MnHo<sub>6</sub>Te<sub>2</sub> (space group No. 189)
functional: ML-r2SCAN+rVV10
reflectivity for light of wavelength 650 nm: 51 %

MgPd4Al2 (space group R-3m)
functional: ML-r2SCAN meta-GGA
reflectivity for light of wavelength 650 nm: 73 %

ZnIrSc<sub>4</sub> (space group No. 15)
functional: ML-r2SCAN meta-GGA
reflectivity for light of wavelength 650 nm: 54 %

PtNiYSr (space group No. 38)
functional: ML-r2SCAN meta-GGA
reflectivity for light of wavelength 650 nm: 53 %

Zr<sub>9</sub>Sc<sub>6</sub>As<sub>2</sub>P<sub>3</sub>Au<sub>5</sub> (space group No. 12)
functional: ML-r2SCAN meta-GGA
reflectivity for light of wavelength 650 nm: 51 %

DyNiP<sub>4</sub>Ru<sub>2</sub> (space group No. 11)
functional: ML-r2SCAN meta-GGA
reflectivity for light of wavelength 650 nm: 47 %

PtSn<sub>21</sub>Cu<sub>7</sub>Y<sub>9</sub> (space group No. 58)
functional: ML-r2SCAN meta-GGA
reflectivity for light of wavelength 650 nm: 60 %

GaRhCoSi (space group No. 10)
functional: ML-r2SCAN meta-GGA
reflectivity for light of wavelength 650 nm: 45 %

Hf<sub>2</sub>Y<sub>3</sub>N (space group No. 74)
functional: ML-r2SCAN meta-GGA
reflectivity for light of wavelength 650 nm: 50 %

ordered Mg<sub>0.8</sub>Cd<sub>0.2</sub>Ag (space group No. 123)
functional: ML-r2SCAN meta-GGA
reflectivity for light of wavelength 650 nm: 66 %

Pt<sub>15</sub>Ni<sub>5</sub>Co<sub>4</sub>Sc<sub>24</sub> (space group No. 166)
functional: ML-r2SCAN meta-GGA
reflectivity for light of wavelength 650 nm: 52 %

Ru<sub>2</sub>Ag<sub>2</sub>La<sub>3</sub>Si<sub>4</sub> (space group No. 71)
functional: ML-r2SCAN meta-GGA
reflectivity for light of wavelength 650 nm: 46 %